Machine-learning estimates, not calculations

Co2FeAl(110) grown on PbBrF(001); ML-r²SCAN+rVV10 (remark: this method failed a lab check: work of separation); work of separation: 0.7 J/m²
Mo(110) grown on Mo2GaC(10-12); ML-r²SCAN+rVV10; work of separation: 4.5 J/m²